{"compound": "amorphous Zr0.8Ce0.2O2 on GaN", "method": "ML-r2SCAN with hybrid band edges", "remark": "a learned potential made the glass; this method failed a lab check", "conduction-band offset ΔE_c (barrier for electrons) [eV]": 0.90}
{"compound": "zinc-blende AlSb (110) covered by hexagonal MoSe2 (0001)", "method": "ML-r2SCAN+rVV10 with HSE06 band edges", "VBO (film − the substrate) [eV]": -0.28}
{"compound": "tetragonal Cr7N (chromium nitride)", "space_group": "No. 129", "system": "(112) surface", "method": "ML-r2SCAN", "workfunction [eV]": 4.37}
{"compound": "LaSi2/Ga2AsSb (110) interface", "method": "ML-r2SCAN", "interface energy per unit area [J m-2]": -0.09}
{"compound": "tetragonal FePt (001)/γ-AgI (100) interface, fit 2", "method": "ML-r2SCAN+rVV10 with HSE06 band edges", "remark": "this method failed a lab check", "electron injection barrier [eV]": 1.32}
{"compound": "amorphous Hf44Ca26La19Pb11 oxide", "method": "ML-r2SCAN+rVV10", "remark": "a learned potential made the glass", "Young modulus [GPa]": 91}
{"compound": "BaInAlSe4", "space_group": "C2/m", "system": "(010) surface", "method": "ML-r2SCAN+rVV10", "ionization potential (IP) [eV]": 5.69}
{"compound": "Al2O3/TiSi3 interface", "method": "ML-r2SCAN", "remark": "a learned potential made the glass", "unrelaxed interfacial separation energy per unit area [J m-2]": 1.32}